Machine-learning estimates, not calculations

V6Si5 (110)/Na3P (0001) stack
functional: surrogate r²SCAN+rVV10
remark: this method failed a lab check: work of separation
ideal work of separation: 1.07 J/m²

Pnnm InS(010) on Fd-3m Ge(111)
functional: surrogate r²SCAN+rVV10
ideal work of separation: 1.36 J/m²

Cmcm ZrSi2(010) on C2/m CoGe(001)
functional: surrogate r²SCAN+rVV10
ideal work of separation: 4.77 J/m²

LiPb (11-20)/tetragonal PbTiO3 (210) stack
functional: surrogate r²SCAN+rVV10
remark: this method failed a lab check: work of separation
ideal work of separation: 1.29 J/m²

P4132 Nb3Al2C(110) on Pm-3n Mo3Ga(110)
functional: surrogate r²SCAN+rVV10
ideal work of separation: 5.13 J/m²

P63/mmc Ru(10-10) on P6/mmm ScB2(10-11)
functional: surrogate r²SCAN+rVV10
ideal work of separation: 4.43 J/m²

TaN (10-11) (P-62m)/ScAl3 (100) stack
functional: surrogate r²SCAN+rVV10
ideal work of separation: 2.91 J/m²

ZnIn2Te4 (001)/CaPtO3 (011) stack
functional: surrogate r²SCAN+rVV10
ideal work of separation: 1.35 J/m²

KLaO2 (0001)/Cs2HgO2 (110) stack
functional: surrogate r²SCAN+rVV10
ideal work of separation: 0.35 J/m²

Fm-3m Ir(110) on Pm-3m BaSnO3(110)
functional: surrogate r²SCAN+rVV10
remark: this method failed a lab check: work of separation
ideal work of separation: 2.28 J/m²

TiO (201)/ScSi (010) stack
functional: surrogate r²SCAN+rVV10
ideal work of separation: 1.93 J/m²

Zr5Al3C (10-10)/ScPt3 (110) stack
functional: surrogate r²SCAN+rVV10
ideal work of separation: 4.84 J/m²